{"compound": "Ba2YSbO6", "space_group": "P21/c", "method": "ML-r2SCAN", "strongest infrared line [cm-1]": 520}
{"compound": "Ag₂ZnTe₃N₁₂", "space_group": "P2₁/c", "method": "ML-PBEsol+U", "strongest infrared line [cm-1]": 1246}
{"compound": "Li6Zn2Ag5As5S18", "space_group": "P2221", "method": "ML-r2SCAN+rVV10 and r2SCAN", "strongest infrared line [cm-1]": 363}
{"compound": "Bi₂OS₂", "space_group": "C2/m", "method": "ML-r2SCAN+rVV10 and r2SCAN", "strongest infrared line [cm-1]": 272}
{"compound": "PdBiCuInO₆", "space_group": "Pnma", "method": "ML-r2SCAN and HSE06", "strongest infrared line [cm-1]": 472}
{"compound": "Ta₃Th₃GdCO₁₃", "space_group": "P1̄", "method": "ML-r2SCAN", "strongest infrared line [cm-1]": 404}
{"compound": "C₁₆H₆O₈Pb₂", "space_group": "C2/m", "method": "ML-r2SCAN+rVV10 and r2SCAN", "strongest infrared line [cm-1]": 1771}
{"compound": "Ca₂H₃Cl", "space_group": "P3̄m1", "method": "ML-r2SCAN", "strongest infrared line [cm-1]": 538}
{"compound": "ordered NaAlSi₀.₇₅Ge₂.₂₅O₈", "space_group": "P1̄", "method": "ML-r2SCAN", "strongest infrared line [cm-1]": 865}
{"compound": "Ba2AsY3S8", "space_group": "R-3m", "method": "ML-r2SCAN and HSE06", "strongest infrared line [cm-1]": 174}
{"compound": "Gd₂TeSrO₆", "space_group": "P2₁/c", "method": "ML-r2SCAN+U and HSE06", "strongest infrared line [cm-1]": 336}
{"compound": "NiBiYBaO₆", "space_group": "P1", "method": "ML-r2SCAN+U and HSE06", "strongest infrared line [cm-1]": 350}
{"compound": "SnHgTl₂Br₄", "space_group": "C2/m", "method": "ML-r2SCAN+rVV10 and r2SCAN", "strongest infrared line [cm-1]": 63}
{"compound": "Sr2NiIrO6", "space_group": "I4/m", "method": "ML-r2SCAN and HSE06", "strongest infrared line [cm-1]": 651}
{"compound": "NpSc₆O₁₂", "space_group": "R3̄", "method": "ML-r2SCAN", "strongest infrared line [cm-1]": 403}
{"compound": "Y₂FeTe₄", "space_group": "Fd3̄m", "method": "ML-r2SCAN+U and PBEsol+U", "strongest infrared line [cm-1]": 139}
{"compound": "Rb2CaH4", "space_group": "I4/mmm", "method": "ML-r2SCAN", "strongest infrared line [cm-1]": 494}
{"compound": "MoCrYO₆", "space_group": "P3̄1c", "method": "ML-r2SCAN+U and HSE06", "strongest infrared line [cm-1]": 440}
{"compound": "CuMg₂O₂F₂", "space_group": "R3̄m", "method": "ML-PBEsol+U", "strongest infrared line [cm-1]": 480}
{"compound": "AlRbO₃", "space_group": "P2₁/c", "method": "ML-r2SCAN", "strongest infrared line [cm-1]": 776}
{"compound": "MgMnC₂O₆", "space_group": "R3̄", "method": "ML-r2SCAN+U and HSE06", "strongest infrared line [cm-1]": 1406}
{"compound": "orthorhombic perovskite InBiO₃", "space_group": "Pna2₁", "method": "ML-r2SCAN", "strongest infrared line [cm-1]": 255}
{"compound": "Hf₂CuF₁₁", "space_group": "C2/c", "method": "ML-r2SCAN+U and HSE06", "strongest infrared line [cm-1]": 498}
{"compound": "InCuAgF₆", "space_group": "P3̄1c", "method": "ML-r2SCAN", "strongest infrared line [cm-1]": 391}
{"compound": "SrGeO₄H₂", "space_group": "I4̄2d", "method": "ML-r2SCAN", "strongest infrared line [cm-1]": 2923}
{"compound": "AlYCF₂", "space_group": "P3m1", "method": "ML-r2SCAN", "strongest infrared line [cm-1]": 517}
{"compound": "Dy2Mo2O7", "space_group": "Fd-3m", "method": "ML-PBEsol+U", "strongest infrared line [cm-1]": 430}
{"compound": "Y₂CdSe₂O₁₄Te₂", "space_group": "P2₁", "method": "ML-r2SCAN and HSE06", "strongest infrared line [cm-1]": 779}
{"compound": "Sb2OTe2", "space_group": "P-1", "method": "ML-r2SCAN+rVV10 and r2SCAN", "strongest infrared line [cm-1]": 425}
{"compound": "Cr3OsO6", "space_group": "P21/c", "method": "ML-PBEsol+U", "strongest infrared line [cm-1]": 532}
{"compound": "Cu₃Ga₄V₆O₂₄", "space_group": "P1̄", "method": "ML-r2SCAN+U and HSE06", "strongest infrared line [cm-1]": 748}
{"compound": "BaRaInGa3Pb3O14", "space_group": "P21/m", "method": "ML-r2SCAN", "strongest infrared line [cm-1]": 431}